Machine-learning estimates, not calculations

Compound & Method & W_sep [J/m2] \\
\hline
R-3m BaNiF6 (11-20)/I-42d CuGaS2 (101) junction & surrogate r2SCAN+rVV10 & 0.6 \\